Estimates, from a fitted model

# ML-estimated bandgap [eV]; ML-estimated mean atomic volume [Å^3]; ML-estimated Debye temperature [kelvins]; ML-estimated bulk modulus B [GPa]; ML-estimated room-temperature thermal conductivity [W m⁻¹ K⁻¹]
La3GaCuSe6.3O0.7 | 1.9 24.1 240 62 0.88
Ho3MgNa3O11Se2 | 4.7 13.50 390 81 1.60
AlN10Na3W6 | 1.2 10.77 460 236 17.2
NaSe3 | 1.7 26.6 180 17.0 1.00
PbAgS0.75Se0.25F | 1.7 19.86 180 53 0.370
ZnS0.95Te0.05 | 3.4 20.2 330 76 9.2
GeNaSe4Sm | 2.2 26.8 190 29.9 0.98
Al0.05In0.95P | 1.5 25.1 310 70 19.3
Ge2Na2O6Zn | 4.3 13.55 380 60 3.14
Er2TeSe2 [P-3m1] | 1.8 29.0 200 48.6 2.13
SrGe0.7Si0.3TeO6 | 4.4 13.28 440 105 4.23
BiOCl0.52Br0.48 | 2.9 19.60 190 48.9 0.94
BaCoIn2K6S8 | 2.1 27.9 220 27.4 0.90
SeBa0.01Sr0.99O4 | 4.8 14.51 340 60 2.57
AsO1.8SbSe1.2 | 2.0 20.0 200 25.2 1.42
ZnAl0.71Ga1.29O4 | 5.1 10.07 610 198 8.7